To the reader: each result here is what a machine-learned model estimates the named functional would give, not a calculation or measurement. Some random noise has been added.

ML-r2SCAN predicts the relaxed work of separation (impurity left on the energetically preferred surface) for In(101) deposited over 5.3 atoms of C per square nanometre on baddeleyite-type HfO2(-111) (remark: not checked against measurements) to be 0.24 J/m².
Modelling substitutional S on the Ge site and one Cr atom in an interstitial position side by side in germanium with ML-HSE06, one finds that the neutral binding energy (referenced to the two isolated neutral defects, positive if pairing is favoured) is about 1.86 eV.
The ML-r2SCAN value of the bulk-to-interface transfer energy (dopant energy at the best interface site minus that in the semiconductor) for Al at an interstitial site at the interface of SiGe(001) with an overlayer of Ti2Pd3 (relaxed from COD 1522188) (remark: an idealized interface) is about -2.7 eV.
The ML-HSE06 complex binding energy (sum of the two neutral formation energies minus that of the neutral pair) for SiGe, ordered as zinc blende (the real alloy is random) containing Na at a site normally held by Ge and Ca occupying one Ge site as nearest neighbours is 2.9 eV.
Result for a single Cr interstitial next to C at an interstitial site in bulk 2H-WSe2, ML-HSE06 level, pair binding energy (energy of the isolated neutral defects minus that of the neutral pair): 0.56 eV.
The entry for the nearest-neighbour configuration of C substituting for Si and Pt occupying one Si site in β-Si3N4 records the ML-HSE06 pair stabilization energy (energy saved by combining two neutral defects into a neutral complex) as about 1.62 eV.
In this work, the association energy (energy released on pairing, with all species neutral) for the nearest-neighbour pair of one Pd atom in an interstitial position and P substituting for Si in silicon at the ML-HSE06 level is 0.5 eV.
For the binding energy (neutral pair relative to its separate neutral parts, positive if bound) for substitutional Hf on the Si site with an empty Si lattice site as its nearest neighbour in zircon, ZrSiO4, the ML-HSE06 value is about 2.39 eV.
In the ML-r2SCAN+rVV10 description of Al3Sc(111) bonded to CrB-type NbB(010) with O at a dose of 4.8e14 cm^-2 in between (remark: this method has passed no lab check, and failed one on pairs that react), the relaxed interfacial work of separation is 3.29 J/m2.
